# Learned estimates of DFT results for real and hypothetical materials

We ran ML-r²SCAN, quasi-harmonic to first order on Nb3Ge2 (P4/mbm) and found that its mean linear thermal expansion at 300 K by r2SCAN is 8 10⁻⁶/K.
We ran ML-r2SCAN on the (11-1) surface of Fe2F3Cl3 (C2) and found that its ionization energy is 7.9 eV.
We ran ML-r2SCAN on Mo3In/a-HfO2 (remark: a learned potential made the glass) and found that its unrelaxed work of separation is 1.1 J/m².
We ran ML-r²SCAN+rVV10 on B9H7FN2O2 (I-42m) and found that its hole mass is 6 m_e.
We ran ML-r²SCAN+rVV10 on the Ga_Al–Al_Ga double antisite in chalcopyrite Al0.5Ga0.5P (charge: 0) and found that its energy to exchange two nearby atoms is 0.0 eV.
When In0.1875Ga0.8125Sb/In0.5625Al0.1875Ga0.25As on InP(001) is calculated with ML-HSE06 + spin-orbit coupling (remark: this method failed a lab check), the hole barrier from the first layer into the second is 1.0 eV.
When Er(HSO4)3 (P21/c) is calculated with ML-r2SCAN (remark: 4f levels left out), the predicted band gap is 6.7 eV.
We ran ML-r²SCAN+rVV10 with HSE06 band edges on the LaNbO4 (010)/cubic SrZrO3 (110) heterointerface and found that its valence offset (film less substrate) is -0.6 eV.